Estimates from a network trained on simulations (not first-principles results).

When AgPt$_{12}$Rh$_{5}$(20$\bar{1}$) surface (C2/m) is calculated with ML-RPBE, the adsorption energy of OH by RPBE is 0.61 eV.

We ran ML-RPBE on the (110) surface of CaMg4Cu (Cmmm) and found that its adsorption energy of H by RPBE is -0.22 eV.

When AlRh$_{2}$Si(310) surface (Cmcm) is calculated with ML-RPBE, the adsorption energy of O by RPBE is -0.33 eV.

We ran ML-RPBE on CuO$_{3}$Y(20$\bar{2}$3) surface (P6$_{3}$/mmc) and found that its adsorption energy of H by RPBE is -1.84 eV.